{"formula": "cubic RbAu(110) covered by tetragonal LaOCl(001)", "xc": "ML-r²SCAN+rVV10 with HSE06 band edges", "valence offset (film less substrate) [eV]": -4.20}
{"formula": "D03 LaMg3(110)/orthorhombic Sr3P4(100) interface, coincidence cell 3", "xc": "ML-r²SCAN+rVV10 with HSE06 band edges", "remark": "this method failed a lab check", "electron barrier [eV]": 0.30}
{"formula": "junction between Ba0.5Pb0.5Ti0.75Ge0.25O3 and KTaO3, (001) orientation, at the in-plane lattice constant of SrTiO3", "xc": "an ML model of a dielectric-dependent hybrid + SOC", "remark": "this method failed a lab check", "electron barrier from the first layer into the second [eV]": 0.08}
{"formula": "a-In55N45 (2.608 g/cm3)", "xc": "ML-r²SCAN+rVV10", "remark": "a learned potential made the glass", "formation energy [eV/atom]": -0.13}
{"formula": "Ir(001) on CaMoO4(112) (scheelite structure)", "xc": "ML-r²SCAN+rVV10", "remark": "this method failed a lab check", "work of separation [J/m²]": 1.02}
{"formula": "SrMnGeO5", "sg": "C2/m", "xc": "ML-hybrid DFT (HSE06)", "predicted band gap [eV]": 3.20}
{"formula": "CaCo2BP", "sg": "I4mm", "xc": "ML-DFT (r2SCAN)", "shear modulus [GPa]": 89}
{"formula": "Ag2MoS4", "sg": "I-42m, no. 121", "xc": "ML-r²SCAN+rVV10", "predicted band gap [eV]": 0.94}
{"formula": "RbBaYWO6", "sg": "F-43m, no. 216", "xc": "ML-DFT (r2SCAN)", "bulk modulus [GPa]": 145}
{"formula": "Li3MnCr2Se6", "sg": "Pm, no. 6", "xc": "ML-DFT (r2SCAN)", "plasma frequency [eV]": 1.32}
{"formula": "PbSnO3/LaAlO3 on PbZr0.5Ti0.5O3(001)", "xc": "an ML model of a dielectric-dependent hybrid + SOC", "remark": "this method failed a lab check", "electron barrier from the first layer into the second [eV]": 1.62}
{"formula": "Y2Th3N6", "sg": "C2/m, no. 12", "xc": "ML-DFT (r2SCAN)", "bulk modulus [GPa]": 139}
{"formula": "monolayer WSSe (S side down) on Zn(0001)", "xc": "ML-r²SCAN+rVV10 with HSE06 band edges", "remark": "this method failed a lab check", "electron barrier [eV]": 0.37}
{"formula": "double perovskite Sr2ScSbO6", "sg": "P21/c, no. 14", "case": "W-for-Sb substitution (WSb)", "xc": "ML-hybrid DFT (HSE06)", "remark": "further charges may be stable", "transition level above valence band (+1/0) [eV]": 3.95}
{"formula": "MnAsO3", "sg": "Pnma", "xc": "ML-r²SCAN+U", "shear modulus [GPa]": 55}
{"formula": "(Y,Pa)Ox-inserted amorphous SiO2/HfO2 (inserted cations: 75% Y, 25% Pa)", "xc": "ML-DFT (r2SCAN)", "remark": "a learned potential made the glass; this method failed a lab check; the HfO2 is largely crystalline", "threshold shift [V]": -0.267}
{"formula": "amorphous Ge50Fe36Zn14 oxide", "xc": "ML-r²SCAN+rVV10", "remark": "a learned potential made the glass", "Young's modulus [GPa]": 72}
{"formula": "Al2As6Ir6PtAu3", "sg": "I4mm, no. 107", "xc": "ML-r²SCAN+rVV10", "bulk modulus [GPa]": 181}
{"formula": "ScIn", "sg": "Pm-3m, no. 221", "case": "(111) face", "xc": "ML-DFT (r2SCAN)", "work function [eV]": 3.85}
{"formula": "Ca2ZrV2ZnO10", "sg": "P212121, no. 19", "case": "F-for-O substitution (F_O)", "xc": "ML-hybrid DFT (HSE06)", "remark": "further charges may be stable", "transition level above valence band (+1/0) [eV]": 3.16}
{"formula": "GaAs0.4375P0.5Sb0.0625/In0.4375Ga0.5625As on GaAs0.25P0.75(001)", "xc": "ML-HSE06 + SOC", "remark": "this method failed a lab check", "hole barrier from the first layer into the second [eV]": -0.34}
{"formula": "Be6Zn5Si3Ag6Ge9", "sg": "P4/nmm, no. 129", "xc": "ML-DFT (PBEsol)", "predicted band gap [eV]": 0.00}
{"formula": "film of Co2Si on 3C-SiC(110)", "xc": "ML-DFT (r2SCAN)", "interface energy [J/m²]": 2.40}
{"formula": "Ag(111) on Ta2C(01−12)", "xc": "ML-r²SCAN+rVV10", "remark": "this method failed a lab check", "work of separation [J/m²]": 2.64}
{"formula": "monolayer SnS2/Os(10-10)", "xc": "ML-r²SCAN+rVV10 with HSE06 band edges", "remark": "this method failed a lab check", "electron barrier [eV]": 0.84}
{"formula": "AlV3FeIrO11", "sg": "P4/nmm, no. 129", "xc": "ML-r²SCAN+rVV10", "predicted band gap [eV]": 0.16}
{"formula": "AgMg(110) on SrO(001)", "xc": "ML-r²SCAN+rVV10 with HSE06 band edges", "electron barrier [eV]": 1.88}
{"formula": "CaGaO3", "sg": "P4/m, no. 83", "xc": "ML-r²SCAN+U", "predicted band gap [eV]": 2.87}
{"formula": "a-Si0.52Ba0.35Zr0.13O1.483N0.112", "xc": "ML-r²SCAN with HSE06's shift", "remark": "a learned potential made the glass; this method failed a lab check", "predicted Tauc gap [eV]": 5.07}
{"formula": "Co3Se4", "sg": "C2/m", "case": "(011) surface", "xc": "ML-DFT (r2SCAN)", "work function [eV]": 5.30}
{"formula": "Ag6Mo2O7IF3", "sg": "P3m1, no. 156", "xc": "ML-DFT (r2SCAN)", "remark": "without LO-TO splitting", "top optical phonon [cm-1]": 863}
{"formula": "Y3IrB4", "sg": "C2/m", "case": "(311) surface", "xc": "ML-r²SCAN+rVV10", "work function [eV]": 3.30}